Neural-network predictions for known or invented materials (not first-principles results):

We ran ML-r2SCAN+U on MnPtO$_3$ (space group Pna2$_1$, #33) and found that its hole density-of-states effective mass is 6 mₑ.
We ran ML-r2SCAN+rVV10 on CdZnInOF5 (space group Pca21, no. 29) and found that its hole density-of-states effective mass is 7 mₑ.